Machine-learning estimates, not calculations

We ran estimated r²SCAN+rVV10 on rhombohedral ZnSnF₆ (011̄2) covered by fluorite-type DyH₂ (110) (remark: this method failed a lab check: work of separation) and found that its work of interfacial separation is 2.9 J/m^2. When hexagonal C (0001) covered by hexagonal Ni₃N (112̄1) is calculated with estimated r²SCAN+rVV10, the work of interfacial separation is 0.4 J/m^2. When P63/mmc C(0001) on I4/mmm La2O2Te(103) is calculated with estimated r²SCAN+rVV10 (remark: this method failed a lab check: work of separation), the work of interfacial separation is 0.3 J/m^2. When cubic HfO₂ (111) covered by rutile IrO₂ (100) is calculated with estimated r²SCAN+rVV10 (remark: this method failed a lab check: work of separation), the work of interfacial separation is 2.7 J/m^2. We ran estimated r²SCAN+rVV10 on orthorhombic PdSi (101) covered by hexagonal Ta₂AlC (0001) and found that its work of interfacial separation is 4.1 J/m^2. When trigonal Ta₂C (011̄1) covered by fcc Rh (111) is calculated with estimated r²SCAN+rVV10, the work of interfacial separation is 5 J/m^2. When the Ga (010)–TiC (001) interface is calculated with estimated r²SCAN+rVV10 (remark: this method has passed no lab check, and failed one on pairs that react), the work of separation (WoS) is 1.8 J/m^2. We ran estimated r²SCAN+rVV10 on F-43m GaP(110) on P63mc PbI2(0001) [4H polytype] and found that its work of interfacial separation is 0.2 J/m^2.